# Learned estimates of DFT results for possibly hypothetical materials (not simulated directly)

We ran ML-r2SCAN meta-GGA on Al8Ti8Ta5As3O48 [Cm] and found that its shear modulus is 95 GPa.

When Li4ZrTiHg10S16 [Cc] is calculated with ML-r2SCAN meta-GGA, the shear modulus is 13.2 GPa.